Machine-learning estimates, not calculations

Cd(0001) on TiB(210) (FeB structure) was studied in ML-r2SCAN+rVV10 (remark: this method has passed no lab check, and failed one on pairs that react), where its W_sep equals 2 J m⁻².
BaPd (010) (Cmcm) grown on Ti (10-11) (P6_3/mmc) was studied in ML-r2SCAN+rVV10, where its W_sep equals 1.93 J m⁻².
K(110) on ZrO2(100) (polar orthorhombic hafnia structure) was studied in ML-r2SCAN+rVV10 (remark: this method failed a lab check: a work of adhesion's change between two substrates), where its W_sep equals 0.76 J m⁻².
Au (110) (Fm-3m) grown on Pm (0001) (P6_3/mmc) was studied in ML-r2SCAN+rVV10, where its W_sep equals 3.26 J m⁻².
Nb2Se3 (10-1) (P2_1/m) grown on KTaO3 (110) (Pm-3m) was studied in ML-r2SCAN+rVV10 (remark: this method failed a lab check: work of separation), where its W_sep equals 0.64 J m⁻².
AuSn (0001) (P6_3/mmc) grown on Cu3Au (100) (Pm-3m) was studied in ML-r2SCAN+rVV10, where its W_sep equals 2.62 J m⁻².
Within ML-r2SCAN+rVV10, P42/mnm MnO2(100) on Fm-3m GeTe(110) is found to have a W_sep of 1.04 J m⁻².
Within ML-r2SCAN+rVV10, I4/mmm WSi2(001) on P4/mmm NbRu(111) is found to have a W_sep of 4.99 J m⁻².
TiAlN2 (001) (P4/mmm) [rock salt (100)] grown on YSi2 (10-10) (P6/mmm) was studied in ML-r2SCAN+rVV10, where its W_sep equals 2.73 J m⁻².
Within ML-r2SCAN+rVV10, YPt3 (100) (Pm-3m) grown on ZnGa2Te4 (100) (I-4) (remark: this method failed a lab check: work of separation) is found to have a W_sep of 2.34 J m⁻².
WN (0001) (P-6m2) grown on MoB2 (10-11) (R-3m) was studied in ML-r2SCAN+rVV10, where its W_sep equals 5.83 J m⁻².
HfGe2 (010) (Cmcm) grown on YSi2 (103) (I4_1/amd) was studied in ML-r2SCAN+rVV10, where its W_sep equals 2.28 J m⁻².
Within ML-r2SCAN+rVV10, Sn (110) (I4_1/amd) grown on Cs (110) (Im-3m) is found to have a W_sep of 0.85 J m⁻².
CdSe (110) (F-43m) grown on SrO (100) (Fm-3m) was studied in ML-r2SCAN+rVV10, where its W_sep equals 0.51 J m⁻².
AlP (110) (F-43m) grown on ZnF2 (110) (P4_2/mnm) was studied in ML-r2SCAN+rVV10, where its W_sep equals 1.63 J m⁻².
Within ML-r2SCAN+rVV10, Co (0001) (P6_3/mmc) grown on NiSb2 (010) (Pnnm) is found to have a W_sep of 2.03 J m⁻².
Pm-3m LaPb3(111) on P6/mmm TiB2(0001) was studied in ML-r2SCAN+rVV10, where its W_sep equals 3.12 J m⁻².
Within ML-r2SCAN+rVV10, PaIr3 (100) (Pm-3m) grown on LaGa2 (10-12) (P6/mmm) is found to have a W_sep of 3.76 J m⁻².
WC (10-10) (P-6m2) grown on CuSe2 (010) (Pnnm) was studied in ML-r2SCAN+rVV10, where its W_sep equals 1.4 J m⁻².
IrO2 (110) (P4_2/mnm) grown on AlSb (100) (F-43m) was studied in ML-r2SCAN+rVV10 (remark: this method failed a lab check: work of separation), where its W_sep equals 2.89 J m⁻².
Within ML-r2SCAN+rVV10, Tl (10-10) (P6_3/mmc) grown on Ba2ZnBi2 (110) (Ibam) (remark: this method failed a lab check: work of separation) is found to have a W_sep of 0.65 J m⁻².
Within ML-r2SCAN+rVV10, Cr (110) (Im-3m) grown on Ca4P2O (001) (I4/mmm) (remark: this method failed a lab check: work of separation) is found to have a W_sep of 1.47 J m⁻².
Within ML-r2SCAN+rVV10, Im-3m Ta(110) on Pnnm Pd2B(101) is found to have a W_sep of 4.58 J m⁻².
Within ML-r2SCAN+rVV10, CuMnAs (001) (P4/nmm) grown on Ni2Si (001) (Pnma) is found to have a W_sep of 3.58 J m⁻².